All values below are estimates from a machine-learned model of what the named method would give, not calculations or measurements. Some random noise has been added.

In surrogate r2SCAN, the interfacial work of separation associated with Ag(111) on TiO2(110) (rutile structure) with 3.5e14 atoms/cm² of H trapped beneath the film (remark: not checked against measurements) is 0.2 J/m2.
The entry for a pair of adjacent defects in HfZrO4 (Pc) comprising the Ta-on-Hf substitution and one P atom in place of a host Hf atom records the surrogate HSE06 defect binding energy (pair and separate parts all uncharged, positive means bound) as about 0.5 eV.
As for GaAs (F-43m) with P on the Ga sublattice sitting right next to La on the Ga sublattice, the pair binding energy (neutral charge states, negative if unbound) with surrogate HSE06 comes out at 0.8 eV.
The table lists the surrogate r2SCAN+rVV10 interfacial work of separation for Zn(0001) in contact with Ta2C(01-12) (anti-CdI2 structure) across an interface containing 9.9 Mg atoms per square nanometre (remark: this method has passed no lab check, and failed one on pairs that react) as 1.9 J/m2.
Property: pairwise binding energy; system: the H-on-Sb substitution and As at a site normally held by Sb on neighbouring sites in zinc-blende GaSb (remark: all defects neutral); surrogate HSE06 value: 0.4 eV.
This section concerns one Na atom in an interstitial position at an interface site in the TaGe2/Ge(111) stack (remark: an idealized interface), whose interfacial dopant segregation energy in surrogate r2SCAN is about -0.61 eV.
Density functional theory with surrogate HSE06 puts the binding energy (cost of moving the two defects far apart, all species neutral) for the first-neighbour pair formed by F at a site normally held by O and one N atom in an interstitial position in cuprite Cu2O at 3.5 eV.
Surrogate r2SCAN predicts the relaxed separation work (lower of the values for leaving the impurity on the film or on the substrate) for Ga(010) bonded to CoSi(001) (FeSi structure) with an amount of F equivalent to 1.38 ML in between (remark: not checked against measurements) to be 1.0 J/m².
